Estimates, from a fitted model

For each compound: ML-estimated band-gap energy [electron volts]; ML-estimated enthalpy of formation from the elements [eV atom⁻¹]
B₂Ca₃Se₆ = 2.57 -1.26
MnIn₁.₈₅Sc₀.₁₅O₄ = 2.73 -2.07
Ba2GeTe1.2F0.8S2 [P21/m] = 2.02 -1.94
Cl₄CuK₂ = 1.91 -1.65
AgCuIn₂S₄ = 1.54 -0.57
Ga₂Na₂O₆Si = 5.00 -2.48
Na2VAgSe4 [Fddd] = 1.30 -0.78
InCuSe₀.₉S₁.₁ = 1.22 -0.56
AsDyS₄ = 2.38 -1.00
AsMnS = 1.18 -0.60
ErFO = 7.06 -4.23
Ag₂HfSe₃ [Cmce] = 1.07 -0.78
Ca2Fe2SiH2O8 = 2.48 -2.35
AgCl₆Cu₆ = 2.96 -0.68
Zn0.48Mn0.52Ga2Se4 [I-42m] = 2.40 -0.80
Ba₂As₀.₆Bi₁.₄Se₅ = 0.98 -1.19
BaLi₂GeSe₃.₈Te₀.₂ [I4̄2m] = 2.26 -1.29
Ga1.5Cu0.5Se2.2 = 1.67 -0.67
In₃S₂.₁₄Se₀.₈₆ = 1.73 -0.67
HoCo0.57Cr0.43O3 = 1.38 -2.89
CF₅NSe₂ [P1̄] = 3.64 -1.05
ErOSe = 1.56 -2.79
Zr₀.₉₇Ti₀.₀₃O₂ = 4.87 -3.78
I₆Na₂Pt = 1.30 -0.71